Approximate values: calculated results with some random noise added.

We consider F-43m AlSb(110) on I4122 CdAs2(110), for which the approximate r2SCAN+rVV10 with HSE06 band edges conduction band offset (AlSb relative to CdAs2) is 0.85 eV.
The approximate PBE0 number for the (2−/3−) charge transition level above the VBM of the Sc_Hf-Si_Hf complex in HfO2 (Pca21, No. 29) is 5.95 eV.
Using approximate r²SCAN, we find that the metastable (5+/4+) charge transition level above the VBM for Hf on In's site next to N on O's site in bixbyite In2O3 (Ia-3) (remark: Hf_In–N_O(+5) has rearranged away from the named sites; Hf_In–N_O(+5) may not be converged) is -0.02 eV.
The highest saddle-point energy for solute jumps obtained with approximate r²SCAN for P migration by the vacancy mechanism in AlAs (F-43m, zinc-blende, on As's site, paired with a vacancy of As, charge -1) is about 2.4 eV.
The approximate HSE06 result for the migration barrier in all three dimensions of Ta_i diffusion in garnet Y3Al5O12 (Ia-3d, No. 230, q = +5) (remark: In r2SCAN a form with the displaced host atom further from the guest, or the host further rearranged, lies up to 0.5 eV below the lowest compact form) is 2.56 eV.
For the highest saddle-point energy for solute jumps for diffusion of the Zr_Ga-V_Ga complex in wurtzite GaN (P63mc, No. 186, q = -2), the approximate HSE06 value is about 1.18 eV.
As for Al substituting for Ga or In at the In0.25Ga0.75N/GaN(0001) interface (0.71×10¹⁴ atoms/cm²), the interfacial segregation energy relative to bulk GaN with approximate r²SCAN comes out at -0.10 eV.
In this work, the dopant segregation energy (interface minus Ge bulk) for B in place of Ge or Si at the interface of Ge on Si0.25Ge0.75(001) (0.79×10¹⁴ per cm²) (remark: the alloy is an ordered stand-in) at the approximate r²SCAN level is about 0.0 eV.
With the approximate r²SCAN functional, the migration energy for two-dimensional diffusion in the (0 0 1) plane for H_i diffusion in hexagonal BN (P63/mmc, No. 194, q = -1) works out to 0.01 eV.
Applied to the Al_C-C_i complex in diamond (C) (remark: Al_C–C_i(+2) has rearranged away from the named sites), approximate r²SCAN gives the metastable (2+/+) charge transition level above the VBM as about 1.39 eV.
The approximate HSE06 value of the binding energy Eb for neutral pair from neutral constituents (isolated defects minus complex) for interstitial H next to interstitial H in beta-Si3N4 (P63/m) is 4.5 eV.
